These calculated values have been blurred a little, so none is exact.

If you need the grain boundary segregation energy for the lowest-energy site for Te dissolved in Ag at 800 K, approximate r2SCAN gives about -0.9 eV.
If you need the energy of the highest-lying transition state in which the impurity atom moves for vacancy-assisted diffusion of substitutional Sn on Zn sites in zinc monoselenide (F-43m, No. 216, zinc-blende, neutral), approximate HSE06 gives about 1.7 eV.
If approximate r2SCAN is used for an In substitutional next to a F interstitial (In_Ge–F_i) in diamond-cubic germanium, the resulting (0/2-) thermodynamic transition level above the valence band edge is about 0.87 eV.
Evaluating the hole Schottky barrier for the Ta2GaC(0001) (P63/mmc)/4H SiC(0001)A interface (remark: this method failed a lab check: a barrier's change between two metals on one substrate) with approximate r2SCAN+rVV10 with HSE06 band edges gives 1.80 eV.
For reference, the approximate r2SCAN+rVV10 with HSE06 band edges hole Schottky barrier for the LaRh2(100) (Fd-3m)/AlGa3N4(010) (Cm) [wurtzite (11-20)] interface (remark: this method failed a lab check: a barrier's change between two metals on one substrate) is 1.7 eV.
For C incorporated on the B sublattice next to O incorporated on the N sublattice (CB–ON) in boron nitride (F-43m, No. 216), the approximate HSE06 (0/-) thermodynamic transition level below the conduction band edge is about -0.04 eV.
